{"formula": "Li2SnMoO6", "sg": "R3", "xc": "ML-r2SCAN+U", "net magnetic moment [μB per atom]": 0.000}
{"formula": "Bi2AuZn7", "sg": "P3m1", "xc": "ML-r2SCAN", "highest plasma frequency [eV]": 5.73}
{"formula": "Dy2AuSe", "sg": "Cmcm", "xc": "ML-r2SCAN", "elastic constant (C66) [GPa]": 24.0}
{"formula": "BaTb2CoS5", "sg": "I4/mcm", "xc": "ML-r2SCAN", "hydrostatic bulk modulus [GPa]": 69}